Machine-learning estimates for possibly hypothetical materials

Calculations on MnTeH<sub>26</sub>C<sub>5</sub>N<sub>23</sub>O<sub>14</sub> (Cm) with ML-r2SCAN+rVV10 yield a spacing of the two lowest conduction bands in the spin channel of the CBM of 0.47 eV. With ML-r2SCAN+U, we obtain for GeMoO<sub>4</sub> (P-1) a predicted minimum direct energy gap of 1.31 eV. Calculations on a (0001) slab of SrI<sub>2</sub> (strontium iodide) (P-3m1) with ML-r2SCAN+U+rVV10 yield a predicted energy gap at the surface of 4.16 eV. With ML-DFT (r2SCAN), we obtain for Ta<sub>2</sub>MoPb (P4/nmm) a solar absorptivity of the opaque material of 42.0 %. Calculations on YLuTeF<sub>4</sub> (P-62m) with ML-GW (G₀W₀@r2SCAN) yield a predicted minimum direct energy gap of 3.36 eV. Calculations on TiIn<sub>4</sub>Bi (C2/m) with ML-DFT (r2SCAN) yield a R(450 nm) of 66.8 %. With ML-r2SCAN+U, we obtain for Zn2GaMo3O8 (P43212) a valence-band separation E<sub>v1</sub> − E<sub>v2</sub> within the VBM spin channel of 0.004 eV. With ML-r2SCAN+rVV10, we obtain for Zn3Te2O (Cc) an elastic modulus c<sub>66</sub> of 27.4 GPa.